Surrogate-model predictions

According to ML-predicted HSE06, a Te_N substitution beside I on the N site in wurtzite AlN [P63mc] has a reaction energy gain for I_N(0) + Te_N(0) → I_N–Te_N(0) of 0.44 eV.
According to ML-predicted r2SCAN, the -4 state of the C_Ge-V_Ge pair in GeO2 (rutile) has a migration barrier of 2.48 eV.